Surrogate-model predictions

- monoclinic HfO2 (space group P21/c), Ca atom occupying a Hf site paired with a Fe atom occupying a Hf site: surrogate HSE06 (remark: shallow levels aren't counted) (0/-1) level measured from the valence band maximum 0.99 eV